# Properties predicted by machine learning for known or invented materials (not first-principles results)

Within ML-r2SCAN+rVV10, trigonal In₂O₆U [P321, trigonal] is found to have an effective mass of electrons of 26.4 mₑ.

trigonal F₆IrRu [P312, trigonal] was studied in ML-r2SCAN, where its effective mass of electrons equals 15.6 mₑ.

monoclinic Pt₆Ra₃S₁₈Si₂Sn₂ [P2₁/m, monoclinic] was studied in ML-r2SCAN+rVV10, where its effective mass of electrons equals 0.75 mₑ.

orthorhombic O₃PRb [Pnma, orthorhombic] was studied in ML-r2SCAN, where its effective mass of electrons equals 0.52 mₑ.